Surrogate-model predictions

Within ML-r2SCAN, vacancy-mediated N_Te (V_Te partner) in the +2 charge state in CdTe (zinc-blende) is found to have a rate-limiting migration barrier of 1.4 eV. W interstitial in charge state +3 in polar orthorhombic HfO2 was studied in estimated HSE06, where its migration barrier equals 3.08 eV. Within ML-HSE06, migration of interstitial molybdenum in In2O3 (Ia-3) (bixbyite, charge +3) is found to have a hopping barrier for long-range diffusion of 1.78 eV. Within ML-r2SCAN, interstitial Mn diffusion in GaP (F-43m) (zinc-blende, charge 0) is found to have a hopping barrier for long-range diffusion of 0.54 eV. Si-site Bi with an adjacent Si vacancy [0] in SiC (P63mc) (4H) was studied in ML-HSE06, where its activation energy for migration equals 5.59 eV. Within estimated r2SCAN, Si on O moving with a neighbouring V_O [0] in La2O3 (hexagonal) is found to have a hopping barrier for long-range diffusion of 2.19 eV. Within ML-HSE06, the 0 state of mobile interstitial Si in GaN (P63mc) (wurtzite) is found to have an energy barrier for diffusion (excluding formation) of 1.27 eV. Interstitial Fe atoms, q = +1 in C (diamond-cubic) was studied in estimated HSE06, where its migration enthalpy equals 1.04 eV.